# Surrogate-model predictions for real and hypothetical materials

Task: estimate the ML-DFT (r2SCAN) result for tetragonal La-Y-Pd compound La3Y5Pd4 [P4/mmm].
Answer: volume 27.0 Å³/atom

Task: estimate the ML-DFT (r2SCAN) result for tetragonal Sr-Sc-Pd compound SrScPd2 [P4/mmm].
Answer: volume 21.3 Å³/atom

Q: What does ML-DFT (r2SCAN) give for trigonal SrSnAs2O8 [P-3]?
A: The volume is 14.1 Å³/atom.

Q: What does ML-DFT (r2SCAN) give for trigonal Sc-Y-Pt-Zn compound ScYPtZn [P-3m1]?
A: The volume is 20.7 Å³/atom.

Q: What does ML-DFT (r2SCAN) give for Ti2ZnCu6BS12 [I-42m]?
A: The volume is 18.0 Å³/atom.

Q: What does ML-DFT (r2SCAN) give for Ca3Y2Sn4 [R-3m]?
A: The volume is 30.1 Å³/atom.

Q: What does ML-r2SCAN+rVV10 give for monoclinic lead bismuth sulfide (PbBi4S7) [Cm]?
A: The volume is 26.1 Å³/atom.

Task: estimate the ML-DFT (r2SCAN) result for Ba2CaS [P4/mmm].
Answer: volume 43.7 Å³/atom

Task: estimate the ML-DFT (PBEsol) result for monoclinic KMgCl3·6H2O [C2/c].
Answer: volume 11.9 Å³/atom

Task: estimate the ML-DFT (r2SCAN) result for Ca3Mn3Cr3Si6Ru13 [R-3m].
Answer: volume 14.9 Å³/atom

Task: estimate the ML-r2SCAN+rVV10 result for tetragonal Mg4Cs5I6Cl20 [I-42d].
Answer: volume 32.4 Å³/atom

Task: estimate the ML-r2SCAN+U result for monoclinic lanthanum magnesium thallium oxide (La3Mg2Tl3O12) [Cc].
Answer: volume 13.9 Å³/atom

Q: What does ML-DFT (r2SCAN) give for tetragonal CoGa2AlLa2Ba2 [I4/mmm]?
A: The volume is 30.5 Å³/atom.

Q: What does ML-r2SCAN+rVV10 give for cubic iron sulfide (Fe5S8) [P4_332]?
A: The volume is 17.6 Å³/atom.

Q: What does ML-DFT (r2SCAN) give for trigonal Ca12CuTe2PbS13 [P3m1]?
A: The volume is 24.4 Å³/atom.

Task: estimate the ML-DFT (r2SCAN) result for hexagonal Mg3Ni2FIn3 [P-62m].
Answer: volume 16.6 Å³/atom